Values estimated by a neural network for materials that may not exist

We ran ML-r2SCAN meta-GGA on In3VTi3SN3 (space group P3m1) and found that its Pugh's ratio B/G is 1.71.
When Bi14Sn6Tl3Sb9 (space group P-1) is calculated with ML-r2SCAN meta-GGA, the Pugh's ratio B/G is 2.19.
When Ta2NiSe6 (space group C2/m) is calculated with ML-r2SCAN+rVV10, the Pugh's ratio B/G is 1.93.
We ran ML-r2SCAN meta-GGA on MnCr3B4 (space group Pmm2) and found that its Pugh's ratio B/G is 1.151.
When ZrCa2Sb2As (space group Cmmm) is calculated with ML-r2SCAN+rVV10, the Pugh's ratio B/G is 1.89.
We ran ML-r2SCAN meta-GGA on Y4Co7Si6 (space group Im-3m) and found that its Pugh's ratio B/G is 1.38.
When Co4Pt3 (space group I4/mmm) is calculated with ML-r2SCAN meta-GGA, the Pugh's ratio B/G is 2.47.
When Sc5SbSe5 (space group C2/m) is calculated with ML-r2SCAN+rVV10, the Pugh's ratio B/G is 1.53.
When Ca2RhPt4Ga3 (space group P-4m2) is calculated with ML-r2SCAN meta-GGA, the Pugh's ratio B/G is 3.35.
When C12H12F12 (space group P-1) is calculated with ML-r2SCAN+rVV10, the Pugh's ratio B/G is 1.99.
We ran ML-r2SCAN meta-GGA on FeCrV (space group P-3m1) and found that its Pugh's ratio B/G is 1.27.
When BaAu2Ga5 (space group C2/m) is calculated with ML-r2SCAN meta-GGA, the Pugh's ratio B/G is 2.28.